ML-DFT (r2SCAN) gives Ba$_{3}$CaGa$_{3}$Ag$_{4}$BiS$_{12}$ (Cmcm) a static permittivity of 19.3. ML-DFT (r2SCAN) predicts that Be$_{15}$Zn$_{3}$Ir$_{4}$Pd$_{6}$O$_{2}$ (I$\bar{4}$) has a plasma frequency of 3.40 eV. ML-r²SCAN with HSE06 band edges gives substitutional Co on the N site in Mg$_{2}$InTaN$_{4}$ (Pmn2$_{1}$) (remark: further charges may be stable) a transition level above valence band (0/-1) of 2.91 eV. ML-DFT (r2SCAN) predicts that a film of Sc$_{3}$Pt on a-Al$_{2}$O$_{3}$ (remark: a learned potential made the glass) has a unrelaxed work of separation of 3.73 J/m². ML-r²SCAN+rVV10 gives amorphous magnesium titanium germanium oxide (Ti/(Mg+Ti+Ge) = 0.23, Ge/(Mg+Ti+Ge) = 0.18) (remark: a learned potential made the glass) a Young's modulus of 115 GPa. ML-r²SCAN with HSE06's shift predicts that amorphous calcium lead niobium oxide (Pb/(Ca+Pb+Nb) = 0.24, Nb/(Ca+Pb+Nb) = 0.16) (remark: a learned potential made the glass; this method failed a lab check) has a predicted Tauc gap of 3.46 eV. ML-r²SCANh gives Lu$_{2}$Mo$_{2}$O$_{9}$ (Cmce) a static permittivity of 8.4. ML-HSE06 + SOC gives GaAs0.9375P0.0625/In0.0625Al0.9375As0.5625P0.4375 on AlAs0.9375Sb0.0625(001) (remark: this method failed a lab check) an electron barrier from the first layer into the second of -0.01 eV. ML-DFT (r2SCAN) gives Sc$_{6}$AsSe$_{3}$ (P2$_{1}$/m) a predicted band gap of 0.00 eV. ML-r²SCAN+rVV10 predicts that amorphous Si86Ta14 oxide (remark: a learned potential made the glass) has a Young's modulus of 66 GPa. ML-DFT (r2SCAN) gives Hf/Cu site exchange in CuHf$_{6}$O$_{13}$ (P$\bar{1}$) (charge: 0) an energy to exchange two nearby atoms of 0.77 eV. ML-r²SCAN+rVV10 gives amorphous silicon boron potassium oxide (B/(Si+B+K) = 0.32, K/(Si+B+K) = 0.13) (remark: a learned potential made the glass) a Young's modulus of 38.8 GPa. ML-DFT (r2SCAN) gives TbIrZn$_{3}$ (Pm$\bar{3}$m) a bulk modulus of 117 GPa. ML-DD-RSH-CAM gives a H interstitial in Se (P3$_{1}$21) (remark: further charges may be stable) a transition level above valence band (0/-1) of 1.03 eV. ML-r²SCAN with hybrid band edges gives a-B$_{0.8}$Sc$_{0.2}$O$_{1.5}$/GaN (remark: a learned potential made the glass; this method failed a lab check) an electron barrier of 3.94 eV. ML-DFT (r2SCAN) gives the (10$\bar{1}$0) surface of ScTaC (P3m1) a work function of 3.37 eV.